Estimated by a model fitted to DFT

Formula; Symmetry; Case; Method; Result
cubic gallium antimonide; -; O(Sb)–H(i) pair; ML-HSE06; Eb (energy cost of separating the pair) for O(Sb) (q = -1) + H(i) (q = +1) → (O(Sb)–H(i)) (q = 0) 1.67 eV
bixbyite In2O3; Ia-3; Be on In's site next to Ti on In's site; ML-HSE06; Eb (energy cost of separating the pair) for Be(In) (q = -1) + Ti(In) (q = +1) → (Be(In)–Ti(In)) (q = 0) 0.48 eV
Cu2O (cuprous oxide); Pn-3m; V(O)–Be(i) pair; estimated HSE06; Eb (energy cost of separating the pair) for neutral pair from neutral constituents 0.48 eV
2H-aluminum nitride; -; Ta(Al)–Cl(i) pair; ML-predicted HSE06; Eb (energy cost of separating the pair) for Fermi energy at mid-gap 1.1 eV
corundum (alumina); -; W(Al)–Li(i) pair; ML-estimated HSE06; Eb (energy cost of separating the pair) for neutral pair from neutral constituents 2.48 eV
alpha-quartz SiO2; P3221; vacancy of Si next to interstitial Cu; estimated HSE06; Eb (energy cost of separating the pair) for V(Si) (q = -2) + Cu(i) (q = +1) → (V(Si)–Cu(i)) (q = -1) 5.23 eV
cubic boron nitride; -; C(B)–K(B) pair; ML-estimated HSE06; Eb (energy cost of separating the pair) for neutral pair from neutral constituents 5.01 eV
hexagonal germanium dioxide; -; K(i)–Li(i) pair; ML-predicted HSE06; Eb (energy cost of separating the pair) for K(i) (q = +1) + Li(i) (q = +1) → (K(i)–Li(i)) (q = +2) -0.51 eV
2H-molybdenum disulfide; P63/mmc; Al(Mo)–Zr(Mo) pair; ML-predicted HSE06; Eb (energy cost of separating the pair) for Al(Mo) (q = -1) + Zr(Mo) (q = -2) + 2 h⁺ → (Al(Mo)–Zr(Mo)) (q = -1) 0.1 eV
bixbyite yttrium oxide; -; V(Y)–Fe(i) pair; ML-HSE06; Eb (energy cost of separating the pair) for Fermi energy at the conduction band edge 0.69 eV
rocksalt magnesium oxide; -; Br(O)–V(Mg) pair; ML-predicted HSE06; Eb (energy cost of separating the pair) for Br(O) (q = +1) + V(Mg) (q = -1) → (Br(O)–V(Mg)) (q = 0) 2.75 eV
CuAu-type InGaAs2; -; complex of a Br-for-As substitution and a Zr-for-In substitution, chemically ordered alloy; ML-estimated HSE06; Eb (energy cost of separating the pair) for Br(As) (q = +2) + Zr(In) (q = +1) + 2 e⁻ → (Br(As)–Zr(In)) (q = +1) -0.14 eV
cassiterite (SnO2); -; As on O's site next to Re on Sn's site; ML-predicted HSE06; Eb (energy cost of separating the pair) for As(O) (q = +1) + Re(Sn) (q = +3) → (As(O)–Re(Sn)) (q = +4) -0.26 eV
wurtzite gallium nitride; P63mc; Be(Ga)–Y(Ga) pair; surrogate HSE06; Eb (energy cost of separating the pair) for neutral pair from neutral constituents 0.36 eV
diamond-cubic germanium; Fd-3m; Cr(Ge)–P(Ge) pair; surrogate HSE06; Eb (energy cost of separating the pair) for neutral pair from neutral constituents 0.25 eV
2H-tungsten diselenide; P63/mmc; Al(W)–Si(W) pair; estimated HSE06; Eb (energy cost of separating the pair) for Al(W) (q = -1) + Si(W) (q = -1) → (Al(W)–Si(W)) (q = -2) 0.11 eV
cubic scandium oxide; -; pair made of the H interstitial and the vanadium interstitial; ML-HSE06; Eb (energy cost of separating the pair) for H(i) (q = +1) + vanadium(i) (q = +1) → (H(i)–vanadium(i)) (q = +2) 0.37 eV
zircon-type hafnium silicate; -; P(O)–Fe(i) pair; ML-HSE06; Eb (energy cost of separating the pair) for Fermi energy at the valence band edge -4.38 eV
HfZrO4 (HZO); Pc; Ga(Zr)–La(Hf) pair, alloy in an ordered configuration; ML-estimated HSE06; Eb (energy cost of separating the pair) for neutral pair from neutral constituents 1.17 eV
4H-SiC; P63mc; S on C's site next to Y on C's site; estimated HSE06; Eb (energy cost of separating the pair) for S(C) (q = +2) + Y(C) (q = +2) → (S(C)–Y(C)) (q = +4) -0.95 eV
diamond cubic silicon; -; Al(Si)–Zn(Si) pair; ML-predicted HSE06; Eb (energy cost of separating the pair) for Al(Si) (q = -1) + Zn(Si) (q = 0) → (Al(Si)–Zn(Si)) (q = -1) 0.89 eV
β-Si3N4; P63/m; P on Si's site next to interstitial Mn; estimated HSE06; Eb (energy cost of separating the pair) for neutral pair from neutral constituents 2.36 eV
monoclinic zirconia; -; Be(Zr)–H(i) pair; ML-estimated HSE06; Eb (energy cost of separating the pair) for Be(Zr) (q = 0) + H(i) (q = +1) → (Be(Zr)–H(i)) (q = +1) 0.97 eV
monoclinic hafnium oxide; P21/c; B(Hf)–Y(Hf) pair; ML-predicted HSE06; Eb (energy cost of separating the pair) for B(Hf) (q = +1) + Y(Hf) (q = 0) → (B(Hf)–Y(Hf)) (q = +1) 1.5 eV